Machine-learning estimates (not first-principles results)

When niobium nitride on a 4H-SiC(0001̄) substrate is calculated with ML-r²SCAN with HSE06 band edges (remark: this method failed a lab check), the electron barrier is 1.33 eV. When Zr on diamond(110) is calculated with ML-r²SCAN with HSE06 band edges (remark: this method failed a lab check), the electron barrier is 4.37 eV. When V₃Pd on an O-terminated diamond(110) substrate is calculated with ML-r²SCAN with HSE06 band edges (remark: this method failed a lab check), the electron barrier is 2.87 eV. We ran ML-r²SCAN with HSE06 band edges on yttrium antimonide on a H-terminated diamond(110) substrate (remark: this method failed a lab check) and found that its electron barrier is 4.23 eV. When PdIn on a cadmium sulfide (101̄0) substrate is calculated with ML-r²SCAN with HSE06 band edges (remark: this method failed a lab check), the electron barrier is 0.34 eV. We ran ML-r²SCAN with HSE06 band edges on Hf₅Si₃ on a silicon(111) substrate, with segregated As (remark: this method failed a lab check) and found that its electron barrier is 0.40 eV. When AuPb₃ on a cadmium telluride (001) substrate is calculated with ML-r²SCAN with HSE06 band edges (remark: this method failed a lab check), the electron barrier is 0.35 eV. We ran ML-r²SCAN with HSE06 band edges on Ni3B on InAlAs2(001) (remark: this method failed a lab check) and found that its electron barrier is 0.64 eV.